Surrogate-model predictions (not first-principles results).

compound, method, remark, E [GPa]
melt-quenched amorphous Mg20.2Hf17.1Nb2.4O60.3, ML-r2SCAN+rVV10, a learned potential made the glass, 136
a-NiAlB (atomic ratio Ni:Al:B = 87:3:10), ML-DFT (r2SCAN), a learned potential made the glass; the modulus is about 15% above a fully relaxed glass's, 126
melt-quenched amorphous MoN (atomic ratio Mo:N = 22:78), ML-DFT (r2SCAN), a learned potential made the glass; the modulus is about 15% above a fully relaxed glass's, 76
melt-quenched amorphous LuSbSeS (atomic ratio Lu:Sb:Se:S = 7:17:72:4), ML-r2SCAN+rVV10, a learned potential made the glass, 18.8
melt-quenched amorphous Ge31.3Zn2.1Ba1O65.6, ML-r2SCAN+rVV10, a learned potential made the glass, 46.4
melt-quenched amorphous Si17.5B16.5P1.8O64.2, ML-r2SCAN+rVV10, a learned potential made the glass, 41.4
"melt-quenched amorphous Si–Mg–Ca–O–N (31.6 at.% Si, 6.9 at.% Mg, 2 at.% Ca, 34.5 at.% O and 25 at.% N)", ML-r2SCAN+rVV10, a learned potential made the glass, 138
melt-quenched amorphous GeSi (atomic ratio Ge:Si = 56:44), ML-r2SCAN+rVV10, a learned potential made the glass, 94
melt-quenched amorphous B25.5Sr8.5Si6.5O59.6, ML-r2SCAN+rVV10, a learned potential made the glass, 48.1
melt-quenched amorphous Hf17.5Ti11.3Al5.5O65.8, ML-r2SCAN+rVV10, a learned potential made the glass, 142
amorphous Ge37As13Nb36Se14, ML-r2SCAN+rVV10, a learned potential made the glass, 90
amorphous Ge54Sb8Se38, ML-r2SCAN+rVV10, a learned potential made the glass, 39.7